YCrUO6 (space group P-31c)
functional: ML-HSE06
refractive index anisotropy (Δn): 0.204